# Approximate values from a learned model for materials that may not exist (not simulated directly)

ML-r2SCAN+rVV10 predicts that Zr₃CS₄O₄ in P2₁, #4 has a mh of 1.42 m_e. ML-r2SCAN predicts that CaLa₂Ta₂N₆ in I4/mmm, #139 has a mh of 0.72 m_e. ML-r2SCAN predicts that Hg₃PaO₄ in Cm, #8 has a mh of 0.89 m_e. ML-r2SCAN predicts that K₂Ga₂O(PO₄)₂ in P1̄, #2 has a mh of 13.0 m_e. ML-r2SCAN gives ordered Hg₀.₅Zn₀.₅Se in Pmc2₁, #26 a mh of 0.65 m_e. ML-r2SCAN predicts that Tl₃Bi₂Te₃PSe₃ in I4/m, #87 has a mh of 0.279 m_e. ML-r2SCAN+rVV10 gives K₂PuSe₃ in C2/m, #12 a mh of 3.3 m_e. ML-r2SCAN+rVV10 gives Sn₂AlAs₂S₇ in C2/m, #12 a mh of 0.87 m_e. ML-r2SCAN+rVV10 predicts that Li₃V₄O₁₂ in P1̄, #2 has a mh of 7.3 m_e. ML-r2SCAN predicts that Sc2Ga3N5 in P63mc has a mh of 1.43 m_e. ML-r2SCAN+rVV10 predicts that C₁₇H₁₆N₂ in P4/mnc, #128 has a mh of 6.1 m_e. ML-r2SCAN gives Cs2Cd4V4O15 in C2/c a mh of 6.0 m_e. ML-r2SCAN+rVV10 predicts that B₇O₆N₃ in Pc, #7 has a mh of 2.41 m_e. ML-r2SCAN+rVV10 gives Ga3GeSbAs2 in Pmn21 a mh of 0.301 m_e. ML-r2SCAN+rVV10 predicts that P₂Te₃ in R3̄m, #166 has a mh of 0.192 m_e. ML-r2SCAN+rVV10 predicts that TlAg₃F₆ in P2₁/c, #14 has a mh of 7.9 m_e. ML-r2SCAN+rVV10 predicts that Tl3ICl2 in Immm has a mh of 0.45 m_e. ML-r2SCAN predicts that V₂Ga₂SeS₃ in C2, #5 has a mh of 2.35 m_e. ML-r2SCAN+U+rVV10 predicts that Cs₃Cd₂Br₂H₅ in I4/mmm, #139 has a mh of 1.16 m_e. ML-r2SCAN predicts that K₂CuAlP₂ in Ibam, #72 has a mh of 0.76 m_e. ML-r2SCAN gives BaZr2Ti4O13 in C2/m a mh of 4.2 m_e. ML-r2SCAN gives Zn(BF₄)F in C2/c, #15 a mh of 4.7 m_e. ML-r2SCAN predicts that LaRu₂Au₅Se₆S₂ in Ima2, #46 has a mh of 1.06 m_e. ML-r2SCAN+rVV10, without spin-orbit coupling, averaged at 300 K, over all directions predicts that Cs₄Li₃Cd₅Cu₅S₁₁ in R3, #146 has an average hole effective mass of 2.50 m_e.